A fitted model's guesses for materials that may not exist (not first-principles results)

With ML-r2SCAN meta-GGA, we obtain for the (211) surface of EuPd3O4 in Pm-3n a workfunction of 4.58 eV.